A machine-learned model estimated all of the following values to approximate the stated functional; they are not calculations or measurements. Some random noise has been added.

Q: What is the estimated HSE incremental interstitial binding energy for interstitial copper held at a vacancy decorated with four Sn on adjacent substitutional sites in germanium (remark: all defects neutral)? A: 1.4 eV.
Going by estimated r²SCAN, the bulk-to-interface transfer energy (dopant energy at the best interface site minus that in the semiconductor) for a single sulfur interstitial in the interfacial region of Sc₂Sb/SiGe(100) (remark: an idealized interface) should be -4.6 eV.
With the estimated r²SCAN functional, the segregation energy (negative when the best interface site is more stable than a site inside the semiconductor) for zinc at a site normally held by Ge where Hf₅Si₃ (Mn5Si3 type) meets Ge(100) (remark: an idealized interface) works out to -1.26 eV.
Within the estimated HSE approximation, the E$_{bind}$ (positive means attraction) for neutral pair from neutral constituents for the Al-P pair ($\mathrm{Al_{Ge}}$–$\mathrm{P_{Si}}$) in zinc-blende SiGe (ordered alloy structure) takes the value 1.4 eV.
We report the estimated HSE binding energy of the complex (energy released on pairing) for neutral pair from neutral constituents for La on Ge's site next to Sr on Ge's site in diamond-cubic Ge (Fd-3m) as 2.22 eV.
The table lists the estimated r²SCAN interfacial work of separation for the Ru(0001)/B-ended NbB₂(0001) interface with 10.3 atoms/nm² of nitrogen (remark: not checked against measurements) as 2.0 J/m2.
Based on estimated HSE, the pair binding energy for neutral defects (positive if bound) for Ba on Si's site next to Sc on Si's site in diamond cubic Si (Fd-3m) is estimated at 3.09 eV.
Our estimated r²SCAN+rVV10 estimate of the relaxed adhesion energy (work per area to split the interface, minimized over which surface keeps the impurity) for the Rh(111)/MgO(110) interface with 0.40 ML of boron (remark: this method failed a lab check: a work of adhesion's change between two substrates) is 2.9 J/m2.
Here the interfacial work of separation (both surfaces relaxed, impurity retained by the one that binds it more strongly) for the interface between Pt(001) and Sr-ended SrHfO₃(101) containing oxygen impurities at 4.5e14 cm⁻² (remark: this method failed a lab check: a work of adhesion's change between two substrates) is given by estimated r²SCAN+rVV10 as 1.53 J/m2.
The interfacial dopant segregation energy for one bismuth atom in place of a host Si atom at an interface site in the Ta₀.₇La₀.₃O₂.₂/Si(100) stack (remark: an idealized interface; a learned potential made the glass), according to estimated r²SCAN, is 0.1 eV.
